Task: estimate the ML-DFT-r2SCAN result for Y$_{2}$MnGa$_{8}$ (P4/mmm, tetragonal).
Answer: predicted energy band gap 0.00 eV

Task: estimate the ML-r²SCAN+rVV10 result for C9H10EuNO12 (P-1).
Answer: predicted energy band gap 0.53 eV